TbBiO3 (R-3), (0001) surface | ML-r2SCAN+D4 (remark: 4f levels left out) | ionisation energy: 4.4 eV